Calculated results with some random noise added

{"compound": "HfO2", "space_group": "Pca21", "system": "migration of interstitial Mn, polar orthorhombic, charge 0, unpaired electrons: 1", "method": "approximate r2SCAN", "remark": "If the spin changes on the way, to 3 unpaired electrons, the barrier in r2SCAN could be as low as 1.61 eV; If the spin changes on the way, to 3 unpaired electrons, the barrier in HSE06 could be as low as 1.47 eV", "migration enthalpy (along [0 0 1]) [eV]": 2.23}
{"compound": "4H-SiC", "system": "boron substituting for silicon next to chlorine on the carbon site", "method": "approximate HSE06", "charge-conserving binding energy for B_Si(-1) + Cl_C(0) → B_Si–Cl_C(-1) [eV]": 1.59}
{"compound": "monoclinic Ga2O3", "system": "complex of indium in place of one gallium atom and zirconium in place of one gallium atom", "method": "approximate HSE06", "binding energy for E_F pinned at mid-gap [eV]": -0.41}
{"compound": "wurtzite GaN", "space_group": "P63mc", "system": "As_N-B_Ga pair", "method": "approximate HSE06", "thermodynamic charge transition level (+1/0) from the valence band [eV]": 0.84}